Machine-learned estimates follow: all values approximate what the named method would give, and none is a calculation or measurement. Some random noise has been added.

ML-predicted HSE06 puts the total binding energy for a vacancy whose nearest neighbours include four C in silicon (remark: all defects neutral) at 2.38 eV.
System: the vacancy-centred MgV cluster in diamond cubic Si (Fd-3m) with copper at an interstitial site attached; functional: ML-predicted HSE06; incremental binding energy (separate cluster and interstitial minus the combined complex, all neutral): about 2.89 eV.
Going by ML-predicted HSE06, the association energy for neutral defects (isolated defects minus complex) for the complex formed by a Mg atom occupying a Si lattice site and a Na interstitial defect (Mg_Si–Na_i) in zinc-blende Si0.5Ge0.5 (F-43m, ordered mixed crystal) should be 1.33 eV.
The ML-predicted r²SCAN+rVV10 result for the work of separation (relaxed, with the impurity staying on whichever surface gives the lower energy) of Pd(001) bonded to wolframite-structured InTaO4(-111) with magnesium impurities at 3.5e14 cm⁻² in between (remark: this method failed a lab check: a work of adhesion's change between two substrates) is about 1.7 J/m^2.
Modelling an overlayer of Ni(001) on X2 oxyorthosilicate-structured Y2SiO5(001) with phosphorus at 12.4 atoms per nm² at the buried interface (remark: this method failed a lab check: a work of adhesion's change between two substrates) with ML-predicted r²SCAN+rVV10, one finds that the work of separation (relaxed, with the impurity staying on whichever surface gives the lower energy) is about 1.2 J/m^2.
We report the ML-predicted HSE06 binding energy Eb (> 0 is attractive) for neutral pair from neutral constituents for Sc on Si's site next to Te on Si's site in diamond cubic Si (Fd-3m) as 2.4 eV.
For the (C_i–Ta_Zn) defect complex in zinc monoxide (ZnO), the E_b for neutral defects (energy cost of separating the pair) at the ML-predicted HSE06 level of theory is 2.19 eV.
The table lists the ML-predicted r²SCAN+rVV10 film-substrate work of separation (including relaxation, with the impurity remaining on the surface where it is more stable) for the In(101)/Al-terminated aluminium diboride-structured AlB2(0001) boundary decorated with 5.7 atoms of phosphorus per square nanometre (remark: this method has passed no lab check, and failed one on pairs that react) as 0.8 J/m^2.
For the Hf(0001)/Hf-terminated aluminium diboride-structured HfB2(0001) stack with an amount of manganese equivalent to 3/4 ML between the layers (remark: not checked against measurements), the work of separation at the ML-predicted r2SCAN level of theory is 4.2 J/m^2.
We consider a single hafnium interstitial at the SiGe(001) face beneath a layer of RhO2 (remark: an idealized interface), for which the ML-predicted r2SCAN minimum segregation energy (interface minus semiconductor interior, at the most favourable site) is about -3.45 eV.
With ML-predicted r²SCAN+rVV10, the work of separation for Na(110)/N-terminated TaN(11-21) (ε-TaN type) with 11.4 atoms of oxygen per square nanometre between film and substrate (remark: this method has passed no lab check, and failed one on pairs that react) is about 1.6 J/m^2.
The ML-predicted r²SCAN+rVV10 number for the work of adhesion (energy per area to part the interface into relaxed surfaces, leaving the impurity where the energy is lower) of a layer of Ag(111) on a substrate of molybdenum disilicide-structured WSi2(001) with chromium at a dose of 1.1e15 cm^-2 sandwiched between them (remark: this method has passed no lab check, and failed one on pairs that react) is about 3.1 J/m^2.
The ML-predicted HSE06 binding energy for the nearest-neighbour configuration of one hafnium atom adsorbed on the sheet and an added gold atom on top of the layer in 1L-WSe2 (remark: all defects neutral) is about 2.1 eV.
Result for aluminum at an interstitial site neighboring a substitutional ruthenium impurity at the zinc site (Al(i)–Ru(Zn)) in zinc-blende ZnS (F-43m), ML-predicted HSE06 level, pairing energy for neutral defects (energy released on pairing): about 3.2 eV.
Using ML-predicted r2SCAN, we find that the interface segregation energy (lowest-energy interface site minus semiconductor bulk site) for substitutional selenium on the Si site placed at the NbNi3-on-Si(111) interface (remark: an idealized interface) is -1.4 eV.
The value we adopt for the ML-predicted HSE06 binding energy (neutral defects, isolated defects minus complex) of a pair made of tellurium replacing oxygen and hydrogen at an interstitial site (Te_O–H_i) in α-quartz germania is -0.5 eV.
In ML-predicted HSE06, the complex binding energy (neutral defects, isolated defects minus complex) associated with the arsenic-gallium pair (As_O–Ga_In) in cubic In₂O₃ is 0.98 eV.
